Surrogate-model predictions for materials that may not exist.

ML-r²SCAN run on hexagonal Mg₃Zr₂₀Sn₉S₄ [P6₃/mcm, #193] finished: plasma frequency = 2.0 eV
ML-r²SCAN run on hexagonal TiNb₂N₄ [P6₃/mmc, #194] finished: bulk modulus = 288 GPa